Compound, Method, Shortest distance across [Å]
Ru(0001) [P63/mmc]/CoGe2(201) [Cmce], ML-r2SCAN+rVV10, 2.40